Estimates, from a fitted model

Columns: ML-estimated Vickers hardness [GPa]; ML-estimated formation enthalpy [eV/atom]
ScAl3Sn 3.3 -0.38
V2.66Rh4.6Al0.4Si2 8 -0.64
HfN5NbTaTiV 17 -1.5
Li8NbAs5Pb 3.5 -0.67
LaCu0.25Pd0.75Al3 4.9 -0.67
NbS4 1.9 -0.72
YB2Pb2 (P4/mbm, #127) 4.1 -0.28
Cd0.97Cu0.03S 1.3 -0.75
BaNdAgS3 2.3 -1.9
Sb1.25Bi0.75O3 2.7 -1.4
LiTbGe (P-62m, #189) 4.3 -0.77
YbIr3O 8 -1.0
Zn3Pb2S2 1.2 -0.44
NbVAu 4.1 -0.11
HfZrMoC3 21 -0.78
Fe2.01Mn0.03Mo2.6224W0.3576O8 6.4 -1.9